Crystal, Functional, Remark, Unrelaxed W_sep [J m-2]
largely disordered ZnBe gate electrode on a-Al2O3, ML-DFT-r2SCAN, a learned potential made the glass, 2.06
Al3Hf gate electrode on a-ZrO2, ML-DFT-r2SCAN, a learned potential made the glass, 2.17
crystalline Pt3W gate electrode on a-ZrO2, ML-DFT-r2SCAN, a learned potential made the glass, 2.52
largely disordered Al3Y gate electrode on a-Al2O3, ML-DFT-r2SCAN, a learned potential made the glass, 2.20
"crystalline Nb3Ti gate electrode on a-HfO2, with 7 interfacial O atoms per nm²", ML-DFT-r2SCAN, a learned potential made the glass, 2.73
crystalline Zr3HfC4 gate electrode on a-SiO2, ML-DFT-r2SCAN, a learned potential made the glass, 1.08
Sc3Nb gate electrode on a-HfSiO4, ML-DFT-r2SCAN, a learned potential made the glass, 3.52
Ir3W gate electrode on a-HfSiO4, ML-DFT-r2SCAN, a learned potential made the glass, 1.12
LaNi gate electrode on a-HfO2, ML-DFT-r2SCAN, a learned potential made the glass, 2.89
"largely disordered La3Hf gate electrode on a-HfO2, with 4.5 interfacial O atoms per nm²", ML-DFT-r2SCAN, a learned potential made the glass, 3.66
NbSb gate electrode on a-HfO2, ML-DFT-r2SCAN, a learned potential made the glass, 0.46
"crystalline HfRu gate electrode on a-Al2O3, with 4.5 interfacial O atoms per nm²", ML-DFT-r2SCAN, a learned potential made the glass, 3.34
crystalline Ti3Ag on amorphous ZrO2, ML-DFT-r2SCAN, a learned potential made the glass, 4.22
largely disordered Al3Lu gate electrode on a-ZrO2, ML-DFT-r2SCAN, a learned potential made the glass, 2.86
Ta3Pt gate electrode on a-ZrO2, ML-DFT-r2SCAN, a learned potential made the glass, 3.63
"crystalline TaC gate electrode on a-Al2O3, with 2 interfacial O atoms per nm²", ML-DFT-r2SCAN, a learned potential made the glass, 3.17